Neural-network predictions for known or invented materials (not first-principles results).

## C3H3LiMgO6 in P213
ML-r²SCAN+U+rVV10 results
heat of formation: -1.46 eV atom⁻¹

## CsRb3ZrTi3In8Te8 in No. 123
ML-PBEsol results
heat of formation: -0.61 eV atom⁻¹

## Y2Sc6Si10Pd5 in Immm
ML-r2SCAN results
heat of formation: -0.93 eV atom⁻¹

## AlIn5 in No. 65
ML-r2SCAN results
heat of formation: 0.09 eV atom⁻¹

## Fe7CoNi8 in No. 160
ML-r2SCAN results
heat of formation: -0.07 eV atom⁻¹

## Li6RbSn8Br24 in No. 5
ML-HSEsol results
heat of formation: -1.08 eV atom⁻¹

## NiRh3Ir in No. 2
ML-r2SCAN results
heat of formation: 0.03 eV atom⁻¹

## Ca3Cu4Hg2 in C2/m
ML-r2SCAN results
heat of formation: -0.23 eV atom⁻¹

## Ba2As3Sb4Ga in P-4m2
ML-r2SCAN results
heat of formation: -0.57 eV atom⁻¹

## Ba4Cu2Y2O9 in No. 47
ML-r2SCAN results
heat of formation: -2.69 eV atom⁻¹

## Ca2Pd2Cu in P4/mmm
ML-r2SCAN results
heat of formation: -0.49 eV atom⁻¹

## Ba2YBiO6 in Fm-3m
ML-r2SCAN results
heat of formation: -2.67 eV atom⁻¹